## Nb5B3 (niobium boride) in I4/mcm, no. 140, paired B-on-Nb and Nb-on-B antisites, charge: 0
ML-DFT (r2SCAN) results
energy to exchange two nearby atoms: 7.00 eV

## GaAs0.4375Sb0.5625/GaAs on Ge(110)
ML-HSE06 with spin–orbit coupling results
remark: this method failed a lab check
hole barrier from the first layer into the second: 0.76 eV

## Sc2O3(SeO4) in P1
ML-DFT (r2SCAN) results
electron effective mass: 4.1 electron masses

## Pbam Ru5Si3(010) on Pnma Sn2S3(001)
ML-r2SCAN+rVV10 with HSE06 band edges results
remark: this method failed a lab check
electron barrier: 0.57 eV

## La3Co2Au2 intermetallic in C2/m, no. 12
ML-DFT (r2SCAN) results
bulk modulus: 60 GPa

## Sn in Fd-3m, no. 227, isolated Zr impurity
ML-DFT (r2SCAN) results
heat of solution from its element: 1.67 eV

## Ag3GaHfO5 (silver gallium hafnium oxide) in Cmcm, no. 63
ML-DFT (r2SCAN) results
formation energy: -1.66 eV per atom

## amorphous SiO2/HfO2 with a mixed-oxide dipole layer (50% Po, 50% Th)
ML-DFT (r2SCAN) results
remark: a learned potential made the glass; this method failed a lab check; the HfO2 is largely crystalline
threshold shift: -0.785 V

## bodieite (Bi2SO10Te2), fluorine-on-oxygen substitution
ML-r2SCAN with HSE06 band edges results
remark: further charges may be stable
transition level above valence band (0/-1): 3.47 eV

## Rb2TiP2 (rubidium titanium phosphide) in Ibam, no. 72
ML-r2SCAN+rVV10 results
hole mass: 0.50 m_e

## C5H3ClN2O2 in P21/c, no. 14
ML-r2SCAN+rVV10 results
formation energy: -0.16 eV per atom

## ZrMo4O14 in P-1, Zr on Mo's site
ML-r2SCAN with HSE06 band edges results
remark: further charges may be stable
transition level above valence band (0/-1): 1.65 eV

## Mn(PO4)F in P-1
ML-hybrid DFT (HSE06) results
electronic permittivity: 4.59

## Lu5Pt3C in P63/mcm, (10-10) surface
ML-DFT (r2SCAN) results
work function: 3.83 eV

## Pt(100)–1L-MoSi2N4 interface
ML-r2SCAN+rVV10 with HSE06 band edges results
remark: this method failed a lab check
electron barrier: 1.31 eV

## MgTi2V2N5 (magnesium titanium vanadium nitride) in C2/m, no. 12, neutral missing nitrogen atom, N-rich growth conditions
ML-DFT (r2SCAN) results
formation energy: 2.34 eV

## Sm2O3/1L-MoS2
ML-r2SCAN with hybrid band edges results
remark: a learned potential made the glass; this method failed a lab check; 4f levels left out
electron barrier: 3.20 eV

## Mo6SnS14Br6Cl6 in R-3m, no. 166
ML-hybrid DFT (HSE06) results
estimated band gap: 2.58 eV

## MgZr4Au5 in P21/m
ML-DFT (r2SCAN) results
plasma frequency: 3.11 eV

## LuCuIn intermetallic in P4/ncc, no. 130
ML-r2SCAN, from the Fermi surface results
mean plasma frequency: 3.98 eV

## Rb10Ge4Te3 in R3m, no. 160
ML-r2SCAN+rVV10 results
bulk modulus: 12.9 GPa

## SrFeSeO6 in C2
ML-r2SCAN+U results
hole mass: 6.2 m_e

## a-C0.72B0.25N0.03 (ρ = 2.720 g/cm³)
ML-r2SCAN+rVV10 results
remark: a learned potential made the glass
Young's modulus: 438 GPa

## SrNi2Si2 (strontium nickel silicide) in I4/mmm, no. 139, (001) facet
ML-DFT (r2SCAN) results
work function: 1.67 eV